Surrogate-model predictions

We ran surrogate HSE06 on C occupying one As site immediately neighbouring substitutional Nb on the Al site in zinc-blende AlAs [F-43m] and found that its neutral binding energy is 1.69 eV.
When a nearest-neighbor pair of a C_S substitution and C at a S site in 2H-WS2 [P63/mmc] is calculated with ML-estimated HSE06, the pair binding energy (C_S(-1) + C_S(-1) → C_S–C_S(-2)) is 0.2 eV.
When an As atom occupying an O site paired with Fe in place of one Ga atom in InGaZnO4 [P2/m] (an ordered alloy) is calculated with estimated HSE06, the binding energy of the neutral pair is 0.61 eV.
When the Re_Mo-Ni_i pair in 2H-MoS2 [P63/mmc] is calculated with ML-HSE06, the binding energy (positive if they attract) (Re_Mo(+1) + Ni_i(0) → Re_Mo–Ni_i(+1)) is -0.04 eV.
When a nearest-neighbor pair of W at a La site and Mg substituting for Al in rhombohedral LaAlO3 [R-3c] is calculated with ML-predicted HSE06, the energy released by the reaction Mg_Al(-1) + W_La(+2) → Mg_Al–W_La(+1) is 0.59 eV.
When the 1NN complex of the Ni-on-Hf substitution with the Al_Hf substitutional defect in monoclinic HfO2 is calculated with surrogate HSE06, the binding energy associated with Al_Hf(-1) + Ni_Hf(0) → Al_Hf–Ni_Hf(-1) is 0.58 eV.
When a nearest-neighbor pair of Y in place of one Zr atom and Be in place of one Hf atom in HfZrO4 [Pc] (an ordered alloy) is calculated with ML-estimated HSE06, the binding energy (attraction positive) for Be_Hf(+1) + Y_Zr(0) → Be_Hf–Y_Zr(+1) is 1.4 eV.
When the nearest-neighbour pair of an interstitial Na atom and an extra Ni atom between lattice sites in cubic Y2O3 is calculated with ML-estimated HSE06, the stabilization energy of the pair in Na_i(+1) + Ni_i(+2) → Na_i–Ni_i(+3) is -0.46 eV.
We ran ML-HSE06 on one Fe atom in an interstitial position as a nearest neighbour of interstitial Li in diamond-cubic Ge [Fd-3m] and found that its energy gain upon Fe_i(0) + Li_i(+1) → Fe_i–Li_i(+1) is 0.19 eV.
When an empty P lattice site as a nearest neighbour of Mg occupying one Ga site in zinc-blende GaP is calculated with ML-predicted HSE06, the complex binding energy for total charge -1 is 0.8 eV.
We ran ML-estimated HSE06 on Be on In's site next to Nb on In's site in zinc-blende InP and found that its complex binding energy with E_F at the valence band's top is 0.54 eV.
When lanthanum on the gallium site next to a lithium atom occupying a gallium site in wurtzite GaN [P63mc] is calculated with ML-estimated HSE06, the energy lowering upon pairing, La_Ga(+1) + Li_Ga(0) → La_Ga–Li_Ga(+1) is 1.59 eV.
When Al on Sc's site next to a vacancy of Sc in cubic Sc2O3 is calculated with ML-estimated HSE06, the charge-neutral pair binding energy is 0.61 eV.
When a complex of Ga replacing an Al atom and Ta on the Al site in α-Al2O3 is calculated with ML-HSE06, the binding energy with pair and constituents neutral is 0.23 eV.
We ran estimated HSE06 on a Hf_Zn substitution beside a gallium atom occupying a zinc site in wurtzite ZnO [P63mc] and found that its defect-pair binding energy for Ga_Zn(+1) + Hf_Zn(+2) → Ga_Zn–Hf_Zn(+3) is -0.87 eV.
We ran ML-estimated HSE06 on a complex of P in place of one O atom and substitutional S on the O sublattice in alpha-quartz GeO2 [P3121] and found that its neutral-state association energy is 0.65 eV.
When the Ca_Ga substitutional defect next to one Sn atom in place of a host Ga atom in β-Ga2O3 is calculated with ML-estimated HSE06, the binding energy of the complex formed via Ca_Ga(-1) + Sn_Ga(+1) → Ca_Ga–Sn_Ga(0) is 0.42 eV.
When substitutional Ti on the Al site and an interstitial H atom side by side in wurtzite AlN is calculated with ML-estimated HSE06, the binding energy (Fermi level at the conduction band's bottom) is 0.02 eV.
We ran surrogate HSE06 on substitutional Mn on the Sn sublattice paired with a Cu_i interstitial in rutile SnO2 and found that its binding energy (positive if they attract) (Fermi level at the conduction band's bottom) is 1.14 eV.
When the Ge_Si-Sc_C pair in 4H-SiC is calculated with ML-predicted HSE06, the energy released by the reaction Ge_Si(0) + Sc_C(-1) → Ge_Si–Sc_C(-1) is 0.04 eV.
We ran ML-HSE06 on an interstitial Ni atom immediately neighbouring substitutional C on the O site in bixbyite In2O3 and found that its binding energy for E_F pinned at the conduction band's bottom is 1.16 eV.
We ran surrogate HSE06 on Ti on the Zr sublattice directly beside the Ti-on-Zr substitution in monoclinic ZrO2 and found that its binding energy in the neutral charge state is 0.11 eV.
When the Sc_Ti-W_Ti complex in rutile TiO2 is calculated with ML-HSE06, the association energy for Sc_Ti(-1) + W_Ti(+1) → Sc_Ti–W_Ti(0) is 0.13 eV.
We ran ML-predicted HSE06 on the Bi_Si-Li_i pair in diamond cubic Si and found that its binding energy at E_F = the conduction band's bottom is 0.18 eV.
When a sodium interstitial beside a vacant nitrogen site in β-Si3N4 [P63/m] is calculated with ML-predicted HSE06, the binding energy (positive if they attract) (Fermi level at mid-gap) is 1.86 eV.
When substitutional K on the Ga site with the P_Ga substitutional defect as its nearest neighbour in CuAu-I ordered InGaAs2 (an ordered alloy) is calculated with ML-predicted HSE06, the binding energy of the neutral pair is 1.78 eV.
When Ca occupying one Si site next to one O atom in an interstitial position in zircon, ZrSiO4 is calculated with ML-HSE06, the defect-pair binding energy for Ca_Si(-2) + O_i(0) → Ca_Si–O_i(-2) is 0.81 eV.
We ran ML-hybrid DFT (HSE06) on a complex of C incorporated on the O sublattice and an interstitial vanadium atom in quartz (silica) [No. 154] and found that its pair binding energy (> 0 is attractive) for C_O⁺ + vanadiumᵢ²⁺ → (C_O-vanadiumᵢ)³⁺ is 0.3 eV.
We ran surrogate HSE06 on an extra, interstitial C atom beside a F_As substitution in ZB GaAs and found that its binding energy evaluated at the valence band's top is 1.13 eV.
We ran ML-estimated HSE06 on the nearest-neighbour configuration of one Ca atom in place of a host Cu atom and Mg occupying one Cu site in Cu2O [Pn-3m] and found that its charge-conserving binding energy for Ca_Cu(+1) + Mg_Cu(+1) → Ca_Cu–Mg_Cu(+2) is -0.12 eV.
We ran ML-predicted HSE06 on the nearest-neighbour configuration of substitutional S on the N site and P substituting for Si in Si2N2O [Cmc21] and found that its binding energy (positive if they attract) (Fermi level at mid-gap) is -0.48 eV.
When beryllium replacing a carbon atom next to a beryllium atom occupying a carbon site in diamond is calculated with ML-HSE06, the binding energy (positive if they attract) (between neutral defects) is 4.23 eV.